Rough figures, taken from calculations and perturbed at random

Formula  Case  Method  Remark  (0 0 1) in-plane migration barrier [eV]
bulk 2H-WS₂  Tiᵢ migration, +2 charge state, unpaired electrons: 2  approximate DFT-r2SCAN  r2SCAN's barrier changed by -0.15 eV from the smaller supercell to the larger, so it may not be converged in the cell's size  1.08